Task: estimate the ML-r²SCAN+rVV10 result for NiWO4 (space group P2/c).
Answer: E_f -2.0 eV atom⁻¹